Approximate values: calculated results with some random noise added.

The approximate HSE06 with spin–orbit coupling data give the electron barrier from the first layer into the second for Si0.375Ge0.625/Si0.96875Sn0.03125 on Si0.5Ge0.5(001) as about -0.43 eV.
Question: For InAs/Al0.9375In0.0625As on InP(001), what is the electron barrier from the first layer into the second in approximate HSE06 with spin–orbit coupling? Answer: about 0.8 eV.
For Zn0.8125Cd0.1875S0.1875Se0.8125/ZnSe0.75S0.25 on GaAs(001), the electron barrier from the first layer into the second expected from approximate HSE06 with spin–orbit coupling is 0.09 eV.
At the approximate dielectric-dependent hybrid with spin–orbit coupling level, the electron barrier from the first layer into the second for β-Ga1.75Al0.25O3/β-In0.25Al0.75GaO3 on β-Al0.25Ga1.75O3(−201) is about 0.37 eV.
Property: electron barrier from the first layer into the second; system: InSb0.375P0.625/GaSb on GaSb(001); approximate HSE06 with spin–orbit coupling value: about 0.19 eV.
For the electron barrier from the first layer into the second of InP0.9375As0.0625/In0.75Ga0.25As0.375P0.625 on In0.5Ga0.5As(001), approximate HSE06 with spin–orbit coupling yields -0.09 eV.
Next is In0.0625Al0.25Ga0.6875N/GaN on GaN(10−10), where approximate HSE06 with spin–orbit coupling puts the electron barrier from the first layer into the second at about -0.4 eV.
Q: What is the approximate HSE06 with spin–orbit coupling electron barrier from the first layer into the second for Si/Ge0.34375Si0.65625 on Si0.65625Ge0.34375(001)? A: 0.3 eV.
Next is NaNbO3/LaAl0.25Sc0.75O3 on NaNbO3(001) (remark: this method failed a lab check: barrier for electrons), where approximate dielectric-dependent hybrid with spin–orbit coupling puts the electron barrier from the first layer into the second at about 2.95 eV.
